ML estimates for known or invented materials

Calculations on a neutral oxygen-site vacancy in NdSc(BO₃)₂ (space group R3̄) (O-rich conditions) with ML-DFT-r2SCAN yield a defect formation energy of 6.66 eV.
With ML-r2SCAN+rVV10, we obtain for a neutral sulfur-site vacancy in Rb₇Cu₃₆S₂₂ (space group Fm3̄m) (S-rich conditions) a defect formation energy of 2.51 eV.
With ML-r2SCAN+U, we obtain for a neutral ruthenium-site vacancy in PbRuO₃ (space group P4mm) (Ru-rich conditions) a defect formation energy of 1.94 eV.
With ML-r2SCAN+rVV10, we obtain for a neutral selenium-site vacancy in Ca₁₁LaCd₁₀As₉Se₉ (space group Cm) (Se-rich conditions) a defect formation energy of 4.93 eV.
With ML-DFT-r2SCAN, we obtain for a neutral Ge vacancy in Mg4Rh7Ge6 (space group Im-3m) (Ge-rich) a defect formation energy of 2.55 eV.
Calculations on a neutral phosphorus-site vacancy in YbPd₂P₂ (space group P1) (P-rich conditions) with ML-DFT-r2SCAN yield a defect formation energy of 1.79 eV.
With ML-DFT-PBEsol, we obtain for a neutral copper-site vacancy in Cu₄Au₃Ga (space group Immm) (Cu-rich conditions) a defect formation energy of 0.46 eV.
With ML-DFT-r2SCAN, we obtain for a neutral silicon-site vacancy in Zr₈GeSi₇ (space group P1̄) (Si-rich conditions) a defect formation energy of 2.74 eV.
With ML-DFT-r2SCAN, we obtain for a neutral sulfur-site vacancy in Pm₆AgS₅ (space group C2/m) (S-rich conditions) a defect formation energy of 5.00 eV.
With ML-DFT-r2SCAN, we obtain for a neutral Ba vacancy in BaSc2O(BO3)2 (space group R32) (Ba-rich) a defect formation energy of 11.17 eV.
Calculations on a neutral tin-site vacancy in Cr₂Ti₇Sn₉ (space group Fm3̄m) (Sn-rich conditions) with ML-DFT-r2SCAN yield a defect formation energy of 1.16 eV.
With ML-DFT-r2SCAN, we obtain for a neutral oxygen-site vacancy in Sr₂ScBiO₆ (space group P2₁/c) (O-rich conditions) a defect formation energy of 2.67 eV.